ML-DFT-r2SCAN predicts that Ca2Ni3CuGa4 [P-4m2] has a predicted energy band gap of 0.0 eV.

ML-DFT-r2SCAN gives Ti2Ta2Zn [R-3m] a predicted energy band gap of 0.0 eV.

ML-r2SCAN+U predicts that calcium monofluoride [P4/nmm] has a predicted energy band gap of 0.0 eV.

ML-r2SCAN+rVV10 gives Pd8Rh [Immm] a predicted energy band gap of 0.0 eV.

ML-DFT-r2SCAN gives YNiCuGe2 [I-4m2] a predicted energy band gap of 0.0 eV.

ML-r2SCAN+rVV10 predicts that YScRh2Te2 [Pmn21] has a predicted energy band gap of 0.5 eV.

ML-r2SCAN+U+rVV10 gives VCo2Sb2Br2O7 [R3m] a predicted energy band gap of 1.9 eV.

ML-DFT-r2SCAN predicts that CaZn2(PO4)2 [P-1] has a predicted energy band gap of 4.6 eV.

ML-DFT-r2SCAN predicts that Nb2MoZn6 [Cmmm] has a predicted energy band gap of 0.0 eV.

ML-DFT-r2SCAN gives LaMn6Sn6 [P6/mmm] a predicted energy band gap of 0.0 eV.

ML-DFT-r2SCAN gives Ca3NiRu3 [Cmcm] a predicted energy band gap of 0.0 eV.

ML-DFT-r2SCAN gives Ag6Au5Zn [Immm] a predicted energy band gap of 0.0 eV.

ML-DFT-r2SCAN predicts that BaAuTl3 [I4mm] has a predicted energy band gap of 0.0 eV.

ML-r2SCAN+rVV10 gives ZrTi4Pb3O16 [P21] a predicted energy band gap of 1.8 eV.

ML-DFT-r2SCAN predicts that SiRh4Cu2 [Cmmm] has a predicted energy band gap of 0.0 eV.

ML-DFT-r2SCAN predicts that Sc5Si2Bi2 [Cmce] has a predicted energy band gap of 0.0 eV.